Approximate values: calculated results with some random noise added.

We report the approximate r2SCAN meta-GGA energy to transfer the dopant from the Si0.5Ge0.5 interior to the interface for a substitutional Sb impurity (Ge or Si site) at the Si0.5Ge0.5-on-Si(001) interface (incorporated dose: 1.69x10^14 at/cm2) (remark: the alloy is an ordered stand-in) as about -0.1 eV.
For a pair made of Ga at the Hf position and C at the O position in HZO (Pc, alloy in an ordered configuration) (remark: the host may rearrange around C_O–Ga_Hf(+5); C_O–Ga_Hf(+5) may not be converged), the (5+/3+) charge transition level below the CBM at the approximate HSE06 hybrid DFT level of theory is 3.12 eV.
The conduction band lineup (BaZnF4 measured from Ag2SO4) that approximate r2SCAN+rVV10 with HSE06 band edges assigns to BaZnF4 (010) (Cmc2_1) on top of Ag2SO4 (011) (Fddd) is about 1.66 eV.
For reference, the approximate r2SCAN (VASP, relaxed) electron barrier height shift for the selenium impurity replacing silicon at film site 2, surrounded by 4 Si atoms, in sample 18 of an amorphous Ti0.50Si0.50 contact to silicon is -0.67 eV.
Our approximate r2SCAN meta-GGA estimate of the unrelaxed work of adhesion for Ti3Al deposited on a-HfO2 (remark: a learned potential made the glass) is 3.5 J/m².
Evaluating the pairing energy (positive means attraction) for neutral pair from neutral constituents for Ge on Ga's site next to a vacancy of O in β-Ga2O3 (C2/m) with approximate HSE06 hybrid DFT gives about 0.5 eV.
Estimated migration barrier for 3D percolation for diffusion of the Si_Zn-V_Zn complex in zinc-blende ZnSe (neutral charge state) (approximate r2SCAN meta-GGA): 2.0 eV.
If you need the migration barrier for 3D percolation for P diffusing interstitially in rock-salt magnesium oxide (3+ charge state), approximate HSE06 hybrid DFT gives 1.7 eV.
The approximate r2SCAN+rVV10 with HSE06 band edges value of the conduction band lineup (PtTeSe measured from In2Se3-oct) for a vertical PtTeSe/In2Se3-oct heterostructure of monolayers is 0.9 eV.
The table lists the approximate r2SCAN meta-GGA ΔE relative to the closest pair (lowest found, q = 0, d = 4.16 Å) for a pair made of Zr at the Al position and N at the O position in α-aluminum oxide as about 0.6 eV.
For a system consisting of a pair made of O at the N position and O at the N position in h-boron nitride (P6_3/mmc), the approximate r2SCAN meta-GGA pairing energy (positive means attraction) for (O_N-O_N) (q = -1) from O_N (q = -1) + O_N (q = 0) is 2.36 eV.
